Rough figures, taken from calculations and perturbed at random.

Modelling tetragonal Ni2B(211) with a cubic Cu(100) overlayer with approximate r2SCAN+rVV10, one finds that the work of separation is about 2.92 J/m².
With the approximate dielectric-dependent hybrid + SOC functional, the electron barrier from the first layer into the second for β-(AlxGa1−x)2O3 (x = 0.125)/β-(AlxGa1−x)2O3 (x = 0.625), coherently strained to (001)-oriented β-Al0.5Ga1.5O3 works out to 0.98 eV.
With exchange and correlation described by approximate r2SCAN (VASP, relaxed), the shift of the electron barrier for B substituting for Si in atomic plane 4 of the interface between amorphous Ti0.33(Si,Ge)0.67 and Si0.5Ge0.5 (site 1, coordinated by 1 Ge and 3 Si, sample 4) is about 0.69 eV.
The table lists the approximate DFT-r2SCAN migration barrier (along [0 0 1]) for vacancy-assisted diffusion of substitutional F on O sites in orthorhombic HfO2 (No. 29, polar orthorhombic, charge state +1) (remark: At the highest saddle the closed shell isn't the lowest electronic state; If the spin changes on the way, to 2 unpaired electrons, the barrier in r2SCAN could be as low as 2.42 eV; If the spin changes on the way, to 2 unpaired electrons, the barrier in HSE06 could be as low as 2.57 eV; In r2SCAN, in the smaller cell, this record's own spin lies at only 1.73 eV at the highest saddle of the path with 2 unpaired electrons) as 2.70 eV.
In this work, the transition level below conduction band (0/-2) for Sc on Hf's site next to Y on Hf's site in monoclinic HfO2 (P21/c) at the approximate DFT-HSE06 level is 4.32 eV.
Based on approximate PBE0, the binding energy (positive if they attract) (Ca_Zr(-2) + N_O(+1) → Ca_Zr–N_O(-1)) for Ca on Zr's site next to N on O's site in monoclinic ZrO2 (P21/c) (remark: Ca_Zr–N_O(-1) has rearranged away from the named sites; the host may rearrange around Ca_Zr–N_O(-1)) is estimated at 0.8 eV.
With the approximate r2SCAN+rVV10 with HSE06 band edges functional, the valence offset (film less substrate) for F-43m SiGe(110) on P63/m Si3N4(10-10) works out to 1.8 eV.
With exchange and correlation described by approximate PBE0, the binding energy (positive if they attract) (Li_Be(-1) + v_O(-2) → Li_Be–v_O(-3)) for Li on Be's site next to a vacancy of O in wurtzite BeO (P63mc) (remark: Li_Be–v_O(-3) is lower with its parts further apart) is about -0.77 eV.
For the H_i-H_i complex in orthorhombic Si2N2O (No. 36), the binding energy (positive if they attract) (between neutral defects) at the approximate DFT-HSE06 level of theory is about 4.5 eV.
Modelling the Ni(Zn) alloy at 700 K with approximate DFT-r2SCAN, one finds that the segregation energy at the deepest site is -0.02 eV.
Our approximate DFT-HSE06 estimate of the binding energy (positive if they attract) (P_Si(-5) + H_i(-1) → P_Si–H_i(-6)) for the P_Si-H_i complex in zircon-type HfSiO4 (remark: the host may rearrange around P_Si–H_i(-6); some electrons of P_Si–H_i(-6) may be the host's own; P_Si–H_i(-6) may not be converged; some electrons of P_Si(-5) may be the host's own; P_Si(-5) may not be converged) is -0.16 eV.
For the C-segregated Σ5(310) boundary in Cu (interstitial position 2), we find the approximate DFT-r2SCAN segregation energy per defect to be -0.91 eV.
For a system consisting of the Nb_Ti-V_Ti complex in anatase (TiO2) (remark: the host may rearrange around Nb_Ti–v_Ti(0); the host may rearrange around v_Ti(0)), the approximate DFT-HSE06 binding energy (positive if they attract) (between neutral defects) is about 2.11 eV.
Going by approximate DFT-HSE06, the segregation energy (from the interior of In0.25Ga0.75N) for interstitial F at the In0.25Ga0.75N/GaN(0001) interface (2.85×10¹⁴ per cm²) should be 0.06 eV.
The approximate DFT-r2SCAN data give the migration barrier (in all three dimensions) for vacancy-assisted diffusion of substitutional Cl on O sites in cubic Y2O3 (No. 206, bixbyite, charge state +3) as 2.03 eV.
